Estimated by a model fitted to DFT

Formula & Functional & Remark & Work of separation [J/m²] \\
\hline
monoclinic Ca$_{3}$WO$_{6}$(010)/hexagonal CaP(10$\bar{1}$0) interface & surrogate r2SCAN+rVV10 & - & 2.1 \\
calcium hexaboride-structured LaB$_{6}$(111)–Ti(0001) interface & surrogate r2SCAN+rVV10 & this method has passed no lab check, and failed one on pairs that react & 3.5 \\
P63mc InN(10-10) on Pm-3m BaSnO3(100) & surrogate r2SCAN+rVV10 & - & 1.7 \\
hexagonal Zr(10$\bar{1}$0)/hexagonal AlN(0001)B interface & surrogate r2SCAN+rVV10 & this method failed a lab check: work of separation & 3.8 \\